crystal  functional  remark  energy of formation [eV atom⁻¹]
Hf0.7Al0.3O1.561N0.193 glass  ML-r2SCAN+rVV10  a learned potential made the glass  -3.35
Ti62Si34H4 glass (mass density 1.987 g cm⁻³)  ML-r2SCAN+rVV10  a learned potential made the glass  -0.43
amorphous Te51Sr38Zn9B2 oxide  ML-r2SCAN+rVV10  a learned potential made the glass  -1.94
Ni77N14Mo9 glass  ML-r2SCAN  a learned potential made the glass  0.11
69.3SiO2-30.7Y2O3 glass (mol%)  ML-r2SCAN+rVV10  a learned potential made the glass  -3.40
amorphous Sn54Ba19S17Hf10 oxide  ML-r2SCAN+rVV10  a learned potential made the glass  -2.24
Si0.54Al0.31Zr0.08Ca0.07O0.888N0.592 glass  ML-r2SCAN+rVV10  a learned potential made the glass  -2.31
30.8In2O3-49.6GeO2-19.5Ga2O3 glass (mol%)  ML-r2SCAN+rVV10  a learned potential made the glass  -1.82